Estimates from a network trained on simulations for real and hypothetical materials:

1. Mg6AgAl (I4/mmm, No. 139): ML-r²SCAN shear modulus 23.1 GPa
2. TaOF3 (P-1): ML-r²SCAN+rVV10 hole mass 5.6 m_e
3. Ti-terminated calcium titanate (010) covered by ruthenium(0001): ML-r²SCAN+rVV10 with HSE06 band edges electron barrier 0.59 eV
4. Ba2YNb2OsO11 (P-1, No. 2): ML-r²SCAN (remark: without LO-TO splitting) highest zone-center phonon frequency 830 cm⁻¹
5. HfNiCuIn (F-43m, No. 216): ML-r²SCAN plasma frequency 4.07 eV
6. Pm-3m SrTiO3(100) on F-43m ZnTe(110), fit 2: ML-r²SCAN+rVV10 with HSE06 band edges valence offset (film less substrate) -2.20 eV
7. Tl3CoMn3S8 (R-3m, No. 166): ML-r²SCAN plasma frequency 1.99 eV
8. niobium phosphide (001) (I41md)/calcium fluoride (111) (Fm-3m): ML-r²SCAN+rVV10 (remark: this method failed a lab check) work of separation 0.88 J/m²
9. C12H34Gd2N2O26P4 (P-1, No. 2): ML-r²SCAN+rVV10 mean electron effective mass 26.8 electron masses
10. ScB3C3 (R-3c): ML-HSE predicted band gap 0.37 eV
11. SnGe3C2 (P4bm), (100) surface: ML-r²SCAN work function 4.58 eV
12. P4/nmm SmSF(001) on Fm-3m PtSn2(111): ML-r²SCAN+rVV10 (remark: this method failed a lab check) work of separation 0.60 J/m²
13. RbBeB3O6 (Pna21, No. 33): ML-r²SCAN static dielectric constant 4.94
14. Zr6BeCu4Pd3 (P4, No. 75): ML-r²SCAN predicted band gap 0.00 eV
15. Ge7Si9 (Pm), Al on Ge's site: ML-r²SCAN with HSE06 band edges (remark: further charges may be stable) transition level above valence band (0/-1) 0.01 eV
16. Pd (Fm-3m, No. 225), dilute limit of Ru doping: ML-r²SCAN heat of solution from its element 0.49 eV
17. niobium/InGaAs2(001) interface: ML-r²SCAN interface energy -0.01 J/m²
18. FeAlCr2O6 (R3, No. 146): ML-r²SCAN formation energy -2.43 eV per atom
19. MoMnNi2P4 (Pmm2, No. 25): ML-r²SCAN bulk modulus 160 GPa
20. Hf2N2S(01-11) (P-3m1)/barium calcium tungstate (112) (I4/m) interface: ML-r²SCAN+rVV10 with HSE06 band edges valence offset (film less substrate) 2.77 eV
21. amorphous Si14Ga5Se81: ML-r²SCAN+D3 (remark: a learned potential made the glass) formation energy -0.19 eV/atom
22. ScAlCr2O6 (R3, No. 146): ML-HSE electronic permittivity 4.39
23. indium tantalate (010) covered by platinum(001): ML-r²SCAN+rVV10 with HSE06 band edges electron barrier 2.30 eV
24. amorphous Sb52Ge18Te30: ML-r²SCAN+rVV10 (remark: a learned potential made the glass) Young's modulus 29.5 GPa